| crystal | theory | ρ [g/cm³] |
|---|---|---|
| amorphous Si0.96Sr0.04O1.96 | an ML model of a learned potential | 2.28 |